Machine-learning estimates, not calculations

ML-HSE06 run on C (Fd-3m), 1NN complex of K occupying one C site with the Be-on-C substitution (remark: shallow levels aren't counted) finished: transition level below conduction band (-1/-2) = 2.19 eV
ML-HSE06 run on m-HfO2, nearest-neighbour pair of one F atom in place of a host O atom and a single Cu interstitial (remark: shallow levels aren't counted) finished: CBM-referenced depth of ε(+3/+2) = 3.62 eV
estimated HSE06 run on c-In2O3, La occupying one In site immediately neighbouring B substituting for In (remark: shallow levels aren't counted) finished: energy of the +2/+1 transition below the conduction band bottom = 2.31 eV
ML-HSE06 run on zircon, ZrSiO4, complex of Ga at a Zr site and Ti in place of one Zr atom (remark: shallow levels aren't counted) finished: energy of the -2/-3 transition below the conduction band bottom = 0.13 eV
ML-HSE06 run on monoclinic ZrO2, W_Zr-F_i pair (remark: shallow levels aren't counted) finished: CBM-referenced depth of ε(-1/-2) = 0.28 eV
ML-predicted HSE06 run on InGaZnO4 (P2/m), nearest-neighbour configuration of the Zn-on-Ga substitution and an interstitial O atom, an ordered alloy (remark: shallow levels aren't counted) finished: transition level below conduction band (+1/0) = 2.63 eV
ML-estimated HSE06 run on HfSiO4 (I41/amd), Ga on the O sublattice paired with C on the Si sublattice at nearest-neighbour distance (remark: shallow levels aren't counted) finished: ε(+3/+1) measured down from the conduction band edge = 4.37 eV
ML-HSE06 run on diamond-cubic Ge (Fd-3m), Mg_Ge-Zn_Ge pair (remark: shallow levels aren't counted) finished: energy of the -2/-3 transition below the conduction band bottom = 0.26 eV